# A fitted model's guesses for possibly hypothetical materials

With ML-r2SCAN+rVV10, we obtain for a stack of two SiSb₂Te₄ monolayers (remark: this method failed a lab check) a work of separation of 0.329 J m⁻².
With ML-r2SCAN+rVV10, we obtain for a stack of two Na₂WS₄ monolayers (remark: this method failed a lab check) a work of separation of 0.218 J m⁻².
Calculations on a stack of two CrLiP₂Se₆ monolayers with ML-r2SCAN+rVV10 (remark: this method failed a lab check) yield a work of separation of 0.249 J m⁻².
With ML-r2SCAN+rVV10, we obtain for a stack of two ThTe₂ monolayers (remark: this method failed a lab check) a work of separation of 0.255 J m⁻².